Compound	Symmetry	Method	Elastic constant C33 [GPa]
CaInTiS6	P-31c	ML-r2SCAN	57
PaGa2Ge3OsRh2	Cm, No. 8	ML-r2SCAN	248
BaLu3MgZn4C	P4mm, No. 99	ML-r2SCAN	83
K2Ti3O7	R-3, No. 148	ML-r2SCAN+U	168
YPtSi2	P21/m, No. 11	ML-r2SCAN	222
BaCuSe2O7	Ama2, No. 40	ML-r2SCAN and HSE06	117
Ga6Ag3Ge3Ir4F6	P1, No. 1	ML-r2SCAN	107
Hf2RhAl3	R-3m, No. 166	ML-r2SCAN	295
Cd3Bi2Sn3S12	Pmc21, No. 26	ML-r2SCAN	63
Ga3Fe3Ni6Pd7Rh5	I4/m	ML-r2SCAN	262
C10H6CdCl10O6	P3m1, No. 156	ML-r2SCAN+rVV10	24
La2CuZn3	Cm, No. 8	ML-r2SCAN	81
ordered Hf0.5Ti2.5Ga2	Pm, No. 6	ML-r2SCAN	210
MgGa2Te4	I-4, No. 82	ML-r2SCAN+rVV10 and r2SCAN	45
Tl4MnBr6	R-3c, No. 167	ML-r2SCAN+U+rVV10	36
HfTiW2C4	P-3m1	ML-r2SCAN	599